Estimates for ideal, clean interfaces

ML-r2SCAN+rVV10 predicts that cubic AlSb (111)A grown on tetragonal BaO2 (110) has a work of separation of 0.88 J/m².

ML-r2SCAN+rVV10 predicts that hexagonal Ru (0001) grown on cubic Al (111) has a work of separation of 4.42 J/m².

ML-r2SCAN+rVV10 predicts that orthorhombic Mo2C (010) grown on cubic Co (111) has a work of separation of 4.44 J/m².

ML-r2SCAN+rVV10 gives rhombohedral RbLaSe2 (10-14) grown on cubic CoSb3 (110) a work of separation of 0.77 J/m².

ML-r2SCAN+rVV10 gives the WO2 (100)–Pt (111) interface (remark: this method has passed no lab check, and failed one on pairs that react) a work of separation of 2 J/m².

ML-r2SCAN+rVV10 predicts that R-3m B6As(0001) on Pmc21 AlGaN2(010) [wurtzite (10-10)] has a work of separation of 3.69 J/m².

ML-r2SCAN+rVV10 predicts that cubic K3OI (100) grown on tetragonal Cu2ZnGeTe4 (001) has a work of separation of 1.3 J/m².

ML-r2SCAN+rVV10 predicts that cubic Mo (111) grown on trigonal Pr2O3 (0001) (remark: this method failed a lab check: work of separation) has a work of separation of 1.8 J/m².

ML-r2SCAN+rVV10 predicts that tetragonal TaRu (110) grown on tetragonal Ba2SnO4 (001) (remark: this method failed a lab check: work of separation) has a work of separation of 1.95 J/m².

ML-r2SCAN+rVV10 gives P-3m1 SiTe2(10-10) on Pm-3m CuAu3(110) a work of separation of 1.24 J/m².

ML-r2SCAN+rVV10 gives cubic CoGa (110) grown on orthorhombic Ru5Si3 (110) a work of separation of 3.96 J/m².

ML-r2SCAN+rVV10 predicts that cubic CoSi2 (111) grown on tetragonal IrO2 (100) has a work of separation of 3.7 J/m².

ML-r2SCAN+rVV10 gives hexagonal Zr (0001) grown on hexagonal AgCoO2 (10-10) (remark: this method failed a lab check: work of separation) a work of separation of 4.05 J/m².

ML-r2SCAN+rVV10 gives hexagonal Ta5N6 (10-10) grown on tetragonal NiSi3P4 (100) (remark: this method failed a lab check: work of separation) a work of separation of 2.55 J/m².

ML-r2SCAN+rVV10 predicts that Pm-3m TmAu(110) on Pmmn Cu3Sn(100) has a work of separation of 2.39 J/m².

ML-r2SCAN+rVV10 gives rhombohedral CuCrO2 (1-102) grown on rhombohedral TlBiS2 (0001) a work of separation of 0.4 J/m².